Machine-learning estimates, not calculations

[ML-estimated r²SCAN+rVV10] Bi2Al4O9(010) (Pbam)/AlP(110) (F-43m) stack: interfacial work of separation = 0.79 J/m2
[ML-estimated r²SCAN+rVV10] Fd-3m LaPt2(111) on R-3m Ba2PCl(0001) (remark: this method failed a lab check: work of separation): interfacial work of separation = 0.68 J/m2
[ML-estimated r²SCAN+rVV10] Ta2Ni(110) (I4/mcm)/RbLaS2(0001) (R-3m) stack (remark: this method failed a lab check: work of separation): interfacial work of separation = 0.41 J/m2
[ML-estimated r²SCAN+rVV10] TiAl(101) bonded to ThO2(111) (remark: this method failed a lab check: a work of adhesion's change between two substrates): interfacial work of separation = 1.25 J/m2
[ML-estimated r²SCAN+rVV10] Co2Si(101) (Pnma)/ZrN(100) (Fm-3m) stack: interfacial work of separation = 3.48 J/m2
[ML-estimated r²SCAN+rVV10] P21/m Ta2Se3(10-1) on Cmc21 Sr2Nb2O7(010) (remark: this method failed a lab check: work of separation): interfacial work of separation = 0.33 J/m2
[ML-estimated r²SCAN+rVV10] LaSe(100) (Fm-3m)/HfC(100) (Fm-3m) stack: interfacial work of separation = 1.15 J/m2
[ML-estimated r²SCAN+rVV10] HfSiS(001) (P4/nmm)/SrTl(110) (Pm-3m) stack: interfacial work of separation = 0.84 J/m2
[ML-estimated r²SCAN+rVV10] Ni2B(101) (I4/mcm)/RbTmS2(10-11) (R-3m) stack (remark: this method failed a lab check: work of separation): interfacial work of separation = 1.16 J/m2
[ML-estimated r²SCAN+rVV10] BP(110) (F-43m)/BeAl2O4(010) (Pnma) stack: interfacial work of separation = 1.48 J/m2
[ML-estimated r²SCAN+rVV10] Cs(110) (Im-3m)/Y5Ge3(10-10) (P6_3/mcm) stack: interfacial work of separation = 0.69 J/m2
[ML-estimated r²SCAN+rVV10] ZrSi2(010) (Cmcm)/Ir(100) (Fm-3m) stack: interfacial work of separation = 5.75 J/m2
[ML-estimated r²SCAN+rVV10] Zn(0001) on CaSnO3(001) (orthorhombic perovskite structure) (remark: this method failed a lab check: a work of adhesion's change between two substrates): interfacial work of separation = 1.02 J/m2
[ML-estimated r²SCAN+rVV10] As2S3(010) (P2_1/c)/Cu2HgSiTe4(110) (I-42m) stack: interfacial work of separation = 0.37 J/m2
[ML-estimated r²SCAN+rVV10] Pm-3m ZrRu(110) on P-3m1 CaMg2Sb2(0001) (remark: this method failed a lab check: work of separation): interfacial work of separation = 1.73 J/m2
[ML-estimated r²SCAN+rVV10] AgGaS2(101) (I-42d)/NbRuSb(110) (F-43m) stack: interfacial work of separation = 1.71 J/m2